ML-r2SCAN gives the (114) surface of Ba-Au-Sn compound Ba3Au4Sn4 (Immm) a work function Φ of 3.35 eV. ML-r2SCAN gives the (100) surface of Cs-Zn-Bi compound Cs4ZnBi2 (I4/mcm) a γ_surf of 0.16 J/m2.